Rough figures, taken from calculations and perturbed at random.

When Pm-3m CsCl(100) on C2/c Y2SiO5(10-1) is treated with approximate r²SCAN+rVV10 with HSE06 band edges, the valence offset (film less substrate) is -0.9 eV.
When a gallium-for-hafnium substitution neighboring an yttrium-for-zirconium substitution in ordered Hf₀.₅Zr₀.₅O₂ (Pc, No. 7, an ordered alloy) (remark: Ga_Hf–Y_Zr(-4) can rearrange into a lower defect; some electrons of Ga_Hf–Y_Zr(-4) may be the host's own; the host may rearrange around Ga_Hf–Y_Zr(-4)) is treated with approximate HSE, the metastable transition level below conduction band (-3/-4) is 0.21 eV.
Question: For a strontium-for-zirconium substitution neighboring a tantalum-for-zirconium substitution in monoclinic zirconium(IV) oxide (remark: the host may rearrange around Sr_Zr–Ta_Zr(+1)), what is the metastable transition level above valence band (+1/0) in approximate r²SCAN? Answer: about 0.15 eV.
According to approximate r²SCAN+rVV10, the unrelaxed work of separation for ML WSSe (S side down) on a Ru (10-10) electrode equals 0.8 J/m².
For O on N's site next to interstitial F in wurtzite GaN (P63mc) (remark: F_i can rearrange into a lower defect), the binding energy (positive if they attract) (between neutral defects) at the approximate HSE level of theory is 3.6 eV.
The activation energy of diffusion obtained with approximate r²SCAN for vacancy-mediated chromium diffusion on the copper sublattice in Cu (copper) (Fm-3m, No. 225, fcc) is about 1.70 eV.
The approximate r²SCAN+rVV10 with HSE06 band edges prediction for the hole barrier from the lower sheet into the upper of a GaTe/HgI₂ heterobilayer (remark: this method failed a lab check: barrier for holes) is about -0.67 eV.
Checked the approximate HSE transition level above valence band (+6/+4) for a nitrogen-for-oxygen substitution neighboring an yttrium-for-zirconium substitution in monoclinic zirconium(IV) oxide (remark: N_O–Y_Zr(+6) has rearranged away from the named sites; the host may rearrange around N_O–Y_Zr(+6); N_O–Y_Zr(+6) may not be converged) and got about -0.23 eV.
The segregation energy (from the interior of Si0.5Ge0.5) that approximate HSE assigns to P_Ge or P_Si at the Si₀.₅Ge₀.₅/Ge(001) heterointerface (1.55×10¹⁴ per cm²) (remark: the alloy is an ordered stand-in) is 0.02 eV.
[approximate r²SCAN] The segregation energy (from the interior of Si0.5Ge0.5) for Se substituting for Ge or Si at the Si₀.₅Ge₀.₅/Si(110) heterointerface (1.19×10¹⁴ per cm²) (remark: the alloy is an ordered stand-in) is about -0.04 eV.
Turning to a silicon-for-aluminum substitution neighboring a missing aluminum atom in θ-aluminum(III) oxide (C2/m, No. 12) (remark: the host may rearrange around Si_Al–v_Al(0)), the approximate r²SCAN binding energy (positive if they attract) (Si_Al(+1) + v_Al(-1) → Si_Al–v_Al(0)) amounts to about -0.03 eV.
The approximate r²SCAN result for the binding energy (positive if they attract) (Zn_Ga(-1) + Ga_i(+3) → Zn_Ga–Ga_i(+2)) of Zn on Ga's site next to interstitial Ga in β-Ga2O3 (C2/m) is about 2.6 eV.
The shift of the electron barrier that approximate r²SCAN (VASP, relaxed) assigns to the aluminum dopant replacing silicon at site 1 of atomic plane 4 (coordinated by 4 Si) at the interface between silicon and amorphous Mo₀.₃₃Si₀.₆₇, sample 3 is about 0.34 eV.
We consider a GaSe/CdPSe₃ heterobilayer, for which the approximate r²SCAN+rVV10 with HSE06 band edges electron barrier from the lower sheet into the upper is about 0.4 eV.
Estimated metastable transition level above valence band (+2/+1) for a barium-for-hafnium substitution neighboring an yttrium-for-hafnium substitution in baddeleyite-type hafnium(IV) oxide (remark: the host may rearrange around Ba_Hf–Y_Hf(+2)) (approximate HSE): about 0.6 eV.
